junction between Ga0.625Al0.375As and InAs, pseudomorphic on GaAs(001) by ML-HSE06 + SOC (remark: this method failed a lab check) → valence band step from InAs to Al0.375Ga0.625As -0.55 eV
tetragonal zirconium orthosilicate in I4_1/a, cerium substituting for zirconium by ML-HSE06 (remark: further charges may be stable) → (0/+) defect level above the top of the valence band 0.60 eV
monoclinic CaCoO3 in C2/m, (100) surface by ML-RPBE → DFT-RPBE adsorption energy E_ads of Cl 0.34 eV
tetragonal BaHgIn2Te4 in P4/nbm by ML-r2SCAN+rVV10 → rigidity modulus 14.0 GPa
NbAu2 (10-11)/Ac (110) by ML-r2SCAN+rVV10 (remark: this method failed a lab check) → work per unit area to separate the interface into two free surfaces 2.59 J m⁻²
junction between SrSn0.25Zr0.75O3 and BaGeO3, pseudomorphic on GdScO3(001) by an ML model of a dielectric-dependent hybrid + SOC (remark: this method failed a lab check) → conduction band step from SrZr0.75Sn0.25O3 to BaGeO3 -3.81 eV
CuSO4 in Cmcm by ML-r2SCAN → E_form -1.18 eV per atom
cubic K2Pb2Te3 in I2_13 by ML-r2SCAN+rVV10 → directionally averaged lattice thermal conductivity κl at 300 K for a monoisotopic composition (Peierls–Boltzmann equation, r2SCAN) 0.41 W/m·K
HfCo/HfO2 gate stack, interfacial oxygen 2 nm⁻² by ML-r2SCAN (remark: a learned potential made the glass; this method failed a lab check) → effective workfunction Φ_eff 3.72 eV
orthorhombic LuFeGe in Pnma, (100) surface by ML-r2SCAN → surface energy 1.79 J m⁻²
yttrium zirconium niobium titanium oxide glass (Zr/(Y+Zr+Nb+Ti) = 0.25, Nb/(Y+Zr+Nb+Ti) = 0.18, Ti/(Y+Zr+Nb+Ti) = 0.14) by ML-r2SCAN (remark: a learned potential made the glass) → εs 22.4
Ti2MoN2 in P-4m2, (114) surface by ML-RPBE → DFT-RPBE adsorption energy E_ads of H -0.48 eV
Y4Ni3ZrO14 in R-3m by ML-r2SCAN+U → rigidity modulus 113 GPa
YPd3 (100)/NaO (10-10) by ML-r2SCAN+rVV10 (remark: this method failed a lab check) → work per unit area to separate the interface into two free surfaces 2.64 J m⁻²
TlInP2O7 in C2 by ML-r2SCAN+rVV10 → predicted Eg 4.30 eV
N-terminated diamond (110)–Be2Fe interface by ML-r2SCAN with HSE06 band edges (remark: this method failed a lab check) → n-type Schottky barrier height 2.40 eV